To the reader: each result here is what a machine-learned model estimates the named functional would give, not a calculation or measurement. Some random noise has been added.

Checked the ML-r2SCAN relaxed work of separation for the Ru(0001)/rock salt-type MgO(110) junction incorporating 12.1 atoms of F per square nanometre (remark: not checked against measurements) and got 1.4 J/m².
The ML-r2SCAN data give the segregation energy (dopant energy at the best interface site minus that inside the semiconductor) for the HfRh3/Si(110) interface with an extra vanadium atom between lattice sites (remark: an idealized interface) as about -3.3 eV.
Property: neutral binding energy (referenced to the two isolated neutral defects, positive if pairing is favoured); system: the first-neighbour pair formed by C substituting for Ca and Au occupying one Ca site in fluorite CaF2; ML-HSE06 value: about 5.91 eV.
If ML-r2SCAN+rVV10 is used for Fe(110) on NiGe(011) (MnP structure) with S at a dose of 1.9e14 cm^-2 between them (remark: this method has passed no lab check, and failed one on pairs that react), the resulting relaxed work of adhesion is about 2.6 J/m².
Applied to Mg substituting for Ga and Bi occupying one Sb site side by side in GaSb (F-43m) (remark: all defects neutral), ML-HSE06 gives the defect-defect binding energy as 0.38 eV.
Question: For the complex formed when one Cr atom in an interstitial position joins a monovacancy with two Mg substituted in its first shell in Ge, what is the trap binding energy (last interstitial only, all species neutral, positive if trapped) in ML-HSE06? Answer: 2.0 eV.
